Estimated by a model fitted to DFT

We ran ML-HSE06 hybrid DFT on interstitial C next to interstitial Cu in monoclinic HfO2 [P21/c] (remark: shallow levels aren't counted) and found that its transition level (5+/3+) above E_v is 2.6 eV.